Estimates for ideal, clean interfaces

With ML-estimated r²SCAN+rVV10, we obtain for Im-3m Na(110) on Pnma PdGe(111) a work of separation of 1.61 J/m².